Estimates from a network trained on simulations for known or invented materials (not first-principles results):

Calculations on Mg2IrTcO6 (space group Pc) with ML-DFT-HSE06 yield an ε∞ of 7.38.
With ML-DFT-r2SCAN, we obtain for amorphous Mo–Ti–N (52 at.% Mo, 22 at.% Ti and 26 at.% N) (remark: a learned potential made the glass) a per-atom formation energy of -0.40 eV/atom.
Calculations on ordered SnSe0.25S0.75 (space group Pm, no. 6) (evaluated at temperature T = 300 K) with ML-r²SCAN+rVV10 yield a lattice contribution to thermal conductivity in the isotopically pure limit of 1.81 W/mK.
Calculations on Cs4Tl2S3Br9Cl3 (space group C2/c, no. 15) with ML-r²SCAN+rVV10 yield an electron band mass of 1.24 m_e.
Calculations on amorphous N51Si23H26 at 2.581 g/cm³ with ML-DFT-r2SCAN (remark: a learned potential made the glass) yield a low-frequency dielectric constant of 6.53.
With ML-r²SCAN+U, we obtain for Sr2RhTaO6 (space group Fm-3m, no. 225) a static k value of 20.8.
Calculations on Cu3TaTeS3 (space group R3m, no. 160) with ML-DFT-r2SCAN yield a hole effective mass mp* of 0.79 m_e.
With ML-DFT-r2SCAN, we obtain for HfMg4Sc3Mo3Ru (space group P-4m2, no. 115) a ΔHf of -0.07 eV/atom.